Estimated by a model fitted to DFT

compound	functional	remark	interfacial work of separation [J/m^2]
Zr(0001) on NaCl(110) (rock salt structure)	estimated r2SCAN+rVV10	this method failed a lab check: a work of adhesion's change between two substrates	0.89
P4/mmm Sr2Nb5O9(001) on Pm-3m LaZn(110)	estimated r2SCAN+rVV10	-	1.88
Ta(100) on a CuInS2(110) substrate	estimated r2SCAN+rVV10	this method failed a lab check: work of separation	3
HgIn(01-12) on a monoclinic HfZrO4(001) [ferroelectric hafnia (100)] substrate	estimated r2SCAN+rVV10	this method failed a lab check: work of separation	0.62
Ta2C(0001) on a Mg4Nb2O9(0001) substrate	estimated r2SCAN+rVV10	this method failed a lab check: work of separation	3.06
LiZn(111) on a MgSiN2(010) substrate	estimated r2SCAN+rVV10	this method failed a lab check: work of separation	1.34
ZnTe(110) on a MgF2(110) substrate	estimated r2SCAN+rVV10	-	0.22
HgPo(100) on an IrGe(011) substrate	estimated r2SCAN+rVV10	-	1.37
YGa2(0001) on a SrCu2O2(100) substrate	estimated r2SCAN+rVV10	this method failed a lab check: work of separation	2.11
TaB2(10-11) on an YAg(111) substrate	estimated r2SCAN+rVV10	-	2.57
YB12(111) on a Ti3O(0001) substrate	estimated r2SCAN+rVV10	-	8.75
Pm-3m PrHg(110) on Cmc21 Ge2ON2(110)	estimated r2SCAN+rVV10	this method failed a lab check: work of separation	2.44
YMg(110) on a Ba3Nb2O8(0001) substrate	estimated r2SCAN+rVV10	this method failed a lab check: work of separation	0.98
DyH2(111) on a HoTe(100) substrate	estimated r2SCAN+rVV10	-	1.08
Pm-3m YPt3(110) on Fm-3m SrF2(110)	estimated r2SCAN+rVV10	this method failed a lab check: work of separation	1.55
AuSn4(010) on an YB2(10-11) substrate	estimated r2SCAN+rVV10	-	1.86